| crystal | symmetry | case | theory | remark | result |
|---|---|---|---|---|---|
| YTeS | P21/c | - | ML-r²SCAN + spin-orbit coupling | - | spin splitting of the valence band 0.0 meV |
| cubic Ag3 Nb1 S4 | P-43m, #215 | tungsten atom occupying a niobium lattice site | ML-HSE06 | further charges may be stable | (0/1-) CTL below the CBM 0.2 eV |
| orthorhombic Ag3 K2 S5 U1 | Cmcm, #63 | - | ML-r2SCAN | - | transverse elastic wave velocity vt 1.8 km s⁻¹ |
| rhombohedral Cs1 Se2 Yb1 | R-3m, #166 | (0001) facet | ML-r²SCAN+rVV10 | - | half the trace of the surface stress tensor (tensile positive) 0.2 N/m |